# Neural-network predictions for materials that may not exist (not simulated directly)

When ScTi2Ta4Mo(01-18) in R-3m, rhombohedral is calculated with ML-DFT-PBEsol, the electron work function is 4.42 eV.